Bi(0001) on BaSO4(100) (baryte structure) by ML-r²SCAN+rVV10 (remark: this method failed a lab check) → work of separation 0.2 J/m^2
Co (0001) coating on BN (110) (zinc blende type) by ML-r²SCAN+rVV10 (remark: this method failed a lab check) → work of separation 2.0 J/m^2
Sr2Ni5Cu12 [R-3m, rhombohedral] by ML-r²SCAN → heat of formation 0.0 eV per atom
amorphous Zr45Ba34B21 oxide by ML-r²SCAN+rVV10 (remark: a learned potential made the glass) → Young modulus 67 GPa
NbTcTe [Pmm2, orthorhombic] by ML-HSE06 → predicted bandgap 0.1 eV
Fr2NaAmBr6 [Fm-3m, cubic] by ML-r²SCAN+rVV10 → mh 5 m0
Cs4CePuS6 [P-1, triclinic] by ML-HSE06 → predicted bandgap 1.7 eV
Na8GeP4 [Fd-3m, cubic], Na_P + P_Na antisite pair, charge: 0 by ML-r²SCAN → energy cost of swapping two nearby atoms 2.4 eV